Estimates, from a fitted model

For each compound: ML-estimated refraction index; ML-estimated melting point [K]; ML-estimated thermal conductivity [W/mK]; ML-estimated band-gap energy [eV]; ML-estimated Youngs modulus [GPa]
CoCsK₃Cl₆ 1.56 774 0.80 3.73 21